FePSe3 (C2/m), at 300 K by ML-r²SCAN+rVV10 => median speed (heat carriers) 2.25 km/s
monoclinic Ti6Cs3Sb5Se2O19 (C2/c), at 300 kelvin by ML-r2SCAN => median speed (heat carriers) 1.75 km/s